Output of a DFT surrogate for known or invented materials (not simulated directly):

When amorphous Zn84Hf12Na4 oxide is calculated with ML-r2SCAN with HSE06's shift (remark: a learned potential made the glass; this method failed a lab check), the estimated optical band gap Eg from the Tauc plot is 2.6 eV.
We ran ML-r2SCAN+rVV10 on orthorhombic barium metasilicate (001) covered by cubic trimolybdenum silicide (100) (remark: this method failed a lab check) and found that its W_sep is 1.2 J m-2.
We ran ML-r²SCAN on a (311)-oriented BeTl2S4 surface in #227 and found that its surface energy is 0.3 J m-2.
We ran ML-r2SCAN+rVV10 on SrCd2Sb2 in P-3m1 and found that its effective mass of a hole (m*h) is 0.29 m_e.
When strontium replacing silver in Ag2PO3F (silver fluorophosphate) in #15 is calculated with ML-r2SCAN with HSE06 band edges (remark: further charges may be stable), the (+/0) CTL above the VBM is 2.5 eV.
When a-ScNbOxNy (Sc:Nb = 66:34, O:N = 65:35) is calculated with ML-r2SCAN+rVV10 (remark: a learned potential made the glass), the Young's modulus is 141 GPa.
When Cmce Ga(001) on P21/c La2Si2O7(011) is calculated with ML-r2SCAN+rVV10 with HSE06 band edges (remark: this method failed a lab check), the n-type Schottky barrier is 3.3 eV.
We ran ML-HSE on Sr4ON2 in P21/c and found that its high-frequency dielectric constant is 5.1.
We ran ML-HSE on B4Ti3O12 in #2 and found that its high-frequency dielectric constant is 4.2.
We ran ML-r²SCAN on the (Rh_Sb + Sb_Rh) defect complex in La2Rh3Sb5 in #72 (charge: 0) and found that its formation energy of a close antisite pair is 2.5 eV.
We ran ML-r2SCANh on CdHgSe2 in #31 (remark: without LO-TO splitting) and found that its ω_max(Γ) is 192 cm^-1.
We ran ML-r²SCAN on PtPb4 in contact with In2AsP(110) and found that its interfacial energy σ is 0.6 J m-2.
When the fluorite-type praseodymium dihydride (111)/orthorhombic lanthanum indate (110) interface is calculated with ML-r2SCAN+rVV10 with HSE06 band edges (remark: this method failed a lab check; 4f levels left out), the n-type Schottky barrier is 0.8 eV.
When trigonal SrMg2As2(0001)/cubic boron phosphide (111)A, fit 3 is calculated with ML-r2SCAN+rVV10 with HSE06 band edges, the barrier height for holes going from SrMg2As2 to BP is -0.5 eV.
We ran ML-HSE06 + SOC on the gallium antimonide/In0.25Al0.75As0.875Sb0.125 heterojunction, strained to InAs (001) (remark: this method failed a lab check) and found that its barrier height for holes going from GaSb to In0.25Al0.75As0.875Sb0.125 is 0.7 eV.
We ran ML-r²SCAN on NdP3Te9·3H2O in #174 and found that its high-frequency dielectric constant is 8.